Estimates from a network trained on simulations for possibly hypothetical materials (not first-principles results).

| Compound | Space group | System | Functional | Remark | Result |
|---|---|---|---|---|---|
| CuSi23O48 | C2 | - | ML-r2SCAN meta-GGA | - | minimum phonon thermal conductivity 1.3 W/(m K) |
| KHTeOF4 | P21 | - | ML-r2SCAN meta-GGA | - | phonon contribution to the Helmholtz free energy (T = 200 K) 60 meV per atom |
| Ca1 Ge1 O3 | #2 | N-for-O substitution (N<sub>O</sub>) | ML-HSE06 hybrid DFT | further charges may be stable | (+1/0) thermodynamic transition level below the conduction band edge 3.5 eV |
| manganese indium protactinium oxide MnInPaO<sub>6</sub> | #149 | - | ML-r2SCAN+U shifted to the HSE06 gap | - | n<sub>c</sub>(589 nm) 2.3 |
| Ca-Au-Ga-Al compound Ca<sub>2</sub>Au<sub>3</sub>GaAl<sub>4</sub> | #115 | - | ML-r2SCAN meta-GGA | - | v<sub>m</sub> 2.2 km/s |
| Ba8La3Pt4O18 | Pm-3m | - | ML-r2SCAN meta-GGA | - | longitudinal speed of sound 4.6 km/s |
| chromium zirconium titanium sulfide CrZrTi<sub>2</sub>S<sub>6</sub> | #146 | - | ML-r2SCAN meta-GGA | - | cohesive energy per atom 5.1 eV per atom |
| nickel tin fluoride NiSnF<sub>4</sub> | #2 | - | ML-r2SCAN+U | - | estimated band-gap deformation potential dE_g/d ln V 3.5 eV |
| Cl1 O6 Sr2 | #128 | - | ML-r2SCAN meta-GGA | - | DOS at the Fermi level 0.26 per eV per atom |
| Ca1 Hf1 O8 P2 | #119 | at 300 K | ML-r2SCAN meta-GGA | - | median MFP of heat-carrying phonons 43 nm |
| Er10 O10 S3 Se2 | #164 | - | ML-r2SCAN meta-GGA | - | refractive index anisotropy (Δn) 0.03 |
| P21/c MoO2(010) on P4/nmm Ba2OTe(001) | - | - | ML-r2SCAN+rVV10 | - | interface dipole (ID) 2.0 eV |
| manganese nitride MnN<sub>2</sub> | #58 | - | ML-r2SCAN meta-GGA | - | second-order elastic constant C<sub>66</sub> 128 GPa |
| KRbSiSe2S | C2/m | - | ML-r2SCAN with spin–orbit coupling | - | spin-splitting parameter α of the valence band 0.000 eV Å |
| Sc-Pd-Zn compound ScPd<sub>5</sub>Zn<sub>4</sub> | #123 | - | ML-r2SCAN meta-GGA | - | lowest principal unscreened plasma frequency 4.6 eV |
| Sr-Mo-Pt-Zr compound SrMoPtZr<sub>2</sub> | #129 | - | ML-r2SCAN meta-GGA | - | energy of the lowest non-ferromagnetic order relative to the ferromagnetic state 0 meV per magnetic atom |